Machine-learning estimates, not calculations

{"compound": "diamond cubic Si", "space_group": "Fd-3m", "system": "S on Si's site next to interstitial Cu", "method": "ML-estimated hybrid DFT (HSE06)", "remark": "shallow levels aren't counted", "transition level below conduction band (+1/0) [eV]": 0.31}
{"compound": "2H-WS2", "space_group": "P63/mmc", "system": "Cd on W's site next to a vacancy of W", "method": "ML-estimated hybrid DFT (HSE06)", "remark": "shallow levels aren't counted", "transition level below conduction band (0/-1) [eV]": 1.13}
{"compound": "bixbyite diindium trioxide", "system": "missing oxygen atom neighboring an interstitial vanadium atom", "method": "surrogate hybrid DFT (HSE06)", "remark": "shallow levels aren't counted", "transition level below conduction band (+2/+1) [eV]": 0.42}
{"compound": "carbon", "space_group": "#227", "system": "germanium at a substitutional site neighboring an interstitial fluorine atom", "method": "estimated hybrid DFT (HSE06)", "remark": "shallow levels aren't counted", "transition level below conduction band (0/-1) [eV]": 4.62}
{"compound": "germanium", "system": "nickel at a substitutional site neighboring phosphorus at a substitutional site", "method": "ML-predicted hybrid DFT (HSE06)", "remark": "shallow levels aren't counted", "transition level below conduction band (+1/-1) [eV]": 0.62}
{"compound": "wurtzite GaN", "space_group": "P63mc", "system": "Ti on Ga's site next to interstitial Li", "method": "surrogate hybrid DFT (HSE06)", "remark": "shallow levels aren't counted", "transition level below conduction band (+2/+1) [eV]": 0.88}
{"compound": "monoclinic hafnium(IV) oxide", "space_group": "#14", "system": "substitutional tungsten impurity at the hafnium site neighboring an interstitial lithium atom", "method": "estimated hybrid DFT (HSE06)", "remark": "shallow levels aren't counted", "transition level below conduction band (+2/+1) [eV]": 2.42}
{"compound": "cubic yttrium sesquioxide", "system": "interstitial copper atom neighboring an interstitial fluorine atom", "method": "surrogate hybrid DFT (HSE06)", "remark": "shallow levels aren't counted", "transition level below conduction band (0/-2) [eV]": 0.57}
{"compound": "corundum (aluminum(III) oxide)", "system": "substitutional rhenium impurity at the aluminum site neighboring an interstitial iron atom", "method": "surrogate hybrid DFT (HSE06)", "remark": "shallow levels aren't counted", "transition level below conduction band (0/-1) [eV]": 1.69}
{"compound": "2H-moly disulfide", "system": "substitutional gallium impurity at the sulfur site neighboring an interstitial chlorine atom", "method": "ML-hybrid DFT (HSE06)", "remark": "shallow levels aren't counted", "transition level below conduction band (0/-1) [eV]": 0.06}
{"compound": "monoclinic zirconium(IV) oxide", "system": "substitutional germanium impurity at the zirconium site neighboring a substitutional phosphorus impurity at the oxygen site", "method": "ML-predicted hybrid DFT (HSE06)", "remark": "shallow levels aren't counted", "transition level below conduction band (+3/-1) [eV]": 2.47}
{"compound": "2H-tungsten(IV) selenide", "system": "substitutional nitrogen impurity at the selenium site neighboring an interstitial chromium atom", "method": "ML-hybrid DFT (HSE06)", "remark": "shallow levels aren't counted", "transition level below conduction band (+1/0) [eV]": 0.21}